Estimates from a network trained on simulations for possibly hypothetical materials (not simulated directly).

* a-Ag₂₈Sb₉Te₆₃: ML-r2SCAN+rVV10 (remark: a learned potential made the glass) mass density ρm 6.8 g/cm^3
* amorphous B56Lu44 oxynitride with 6% N: ML-r2SCAN+rVV10 (remark: a learned potential made the glass) mass density ρm 5.9 g/cm^3
* a-In₉Sb₆Se₈₅: ML-r2SCAN+rVV10 (remark: a learned potential made the glass) mass density ρm 4.7 g/cm^3
* amorphous Nb73Ta19Hf8: ML-r²SCAN (remark: a learned potential made the glass) mass density ρm 10.2 g/cm^3
* a-Hf₀.₆₄Ge₀.₂₇Si₀.₀₉O₁.₆₃₄N₀.₂₄₄: ML-r2SCAN+rVV10 (remark: a learned potential made the glass) mass density ρm 7.6 g/cm^3
* amorphous Y54Si39Al7 oxide: ML-r2SCAN+rVV10 (remark: a learned potential made the glass) mass density ρm 4.1 g/cm^3
* amorphous Si48Zr45Nb7 oxide: ML-r2SCAN+rVV10 (remark: a learned potential made the glass) mass density ρm 3.8 g/cm^3
* amorphous As36Sn33Zn31 oxide: ML-r2SCAN+rVV10 (remark: a learned potential made the glass) mass density ρm 5.5 g/cm^3
* amorphous 66.1Al₂O₃-12.5Na₂O-21.4MgO (mol%): ML-r2SCAN+rVV10 (remark: a learned potential made the glass) mass density ρm 2.9 g/cm^3
* a-Ag₂₈Zr₆Sb₆As₆₀: ML-r2SCAN+rVV10 (remark: a learned potential made the glass) mass density ρm 6.7 g/cm^3
* amorphous 66.7SiO₂-29.2ZrO₂-4.2Ta₂O₅ (mol%): ML-r2SCAN+rVV10 (remark: a learned potential made the glass) mass density ρm 3.4 g/cm^3
* Fe₇₄Ta₁₉P₇ amorphous alloy: ML-r²SCAN (remark: a learned potential made the glass) mass density ρm 10.0 g/cm^3
* amorphous Si54Al34Ni12 oxide: ML-r2SCAN+rVV10 (remark: a learned potential made the glass) mass density ρm 2.7 g/cm^3
* a-Si₀.₅₈Mg₀.₃₃Y₀.₀₉O₀.₅₁₄N₀.₇₄: ML-r2SCAN+rVV10 (remark: a learned potential made the glass) mass density ρm 3.2 g/cm^3
* Ta₆₂Co₂₅Ti₁₃ amorphous alloy: ML-r²SCAN (remark: a learned potential made the glass) mass density ρm 13.8 g/cm^3
* Li₇₆Cu₂₄ amorphous alloy: ML-r²SCAN (remark: a learned potential made the glass) mass density ρm 2.8 g/cm^3
* amorphous 46.7In₂O₃-26.2La₂O₃-14Y₂O₃-13.1TiO₂ (mol%): ML-r2SCAN+rVV10 (remark: a learned potential made the glass) mass density ρm 6.2 g/cm^3
* a-Si₀.₇₈Y₀.₂₂O₀.₇₅₆N₀.₇₅₆: ML-r2SCAN+rVV10 (remark: a learned potential made the glass) mass density ρm 3.4 g/cm^3
* amorphous 68.8Ga₂O₃-14.7In₂O₃-16.5SnO₂ (mol%): ML-r2SCAN+rVV10 (remark: a learned potential made the glass) mass density ρm 5.7 g/cm^3
* amorphous 46La₂O₃-31.7ZrO₂-12.7Al₂O₃-9.5SiO₂ (mol%): ML-r2SCAN+rVV10 (remark: a learned potential made the glass) mass density ρm 5.6 g/cm^3
* amorphous Ga11Te9Sb12Se68: ML-r2SCAN+rVV10 (remark: a learned potential made the glass) mass density ρm 4.9 g/cm^3
* amorphous Ge30Se40Te30: ML-r2SCAN+rVV10 (remark: a learned potential made the glass) mass density ρm 4.7 g/cm^3
* a-Si₀.₆₃Nb₀.₂₄Ti₀.₁₃O₁.₃₃₉N₀.₅₂₁: ML-r2SCAN+rVV10 (remark: a learned potential made the glass) mass density ρm 3.3 g/cm^3
* amorphous 68.3SiO₂-19.8B₂O₃-12TiO₂ (mol%): ML-r2SCAN+rVV10 (remark: a learned potential made the glass) mass density ρm 2.2 g/cm^3
* Zr₆₁B₃₂Al₇ amorphous alloy: ML-r²SCAN (remark: a learned potential made the glass) mass density ρm 5.9 g/cm^3
* amorphous 54Al₂O₃-32Y₂O₃-14P₂O₅ (mol%): ML-r2SCAN+rVV10 (remark: a learned potential made the glass) mass density ρm 3.8 g/cm^3
* amorphous 34.3ZrO₂-33.1HfO₂-14.3Nb₂O₅-18.3TiO₂ (mol%): ML-r2SCAN+rVV10 (remark: a learned potential made the glass) mass density ρm 6.1 g/cm^3
* amorphous 81.8Al₂O₃-18.2GeO₂ (mol%): ML-r2SCAN+rVV10 (remark: a learned potential made the glass) mass density ρm 3.4 g/cm^3
* Co₈₄B₉Zr₇ amorphous alloy: ML-r²SCAN (remark: a learned potential made the glass) mass density ρm 8.5 g/cm^3
* amorphous As68Sb7P5Pb20: ML-r2SCAN+rVV10 (remark: a learned potential made the glass) mass density ρm 6.0 g/cm^3
* amorphous 65Y₂O₃-35Bi₂O₃ (mol%): ML-r2SCAN+rVV10 (remark: a learned potential made the glass) mass density ρm 6.5 g/cm^3
* a-Si₀.₇₁B₀.₂Al₀.₀₉O₀.₆₇₂N₀.₇₈₉: ML-r2SCAN+rVV10 (remark: a learned potential made the glass) mass density ρm 2.6 g/cm^3